Machine-learning estimates, not calculations

{"formula": "strontium chloride (110) covered by sodium(110)", "xc": "estimated r²SCAN+rVV10", "remark": "this method failed a lab check: work of separation", "W_sep [J m⁻²]": 0.3}
{"formula": "niobium pentoxide (111) covered by tellurium dioxide (110)", "xc": "estimated r²SCAN+rVV10", "W_sep [J m⁻²]": 0.9}
{"formula": "hexagonal niobium nitride (101̄0) covered by V₂GaC(0001)", "xc": "estimated r²SCAN+rVV10", "W_sep [J m⁻²]": 4.8}
{"formula": "chromium(110) covered by Ag₃Sn(100)", "xc": "estimated r²SCAN+rVV10", "W_sep [J m⁻²]": 2.9}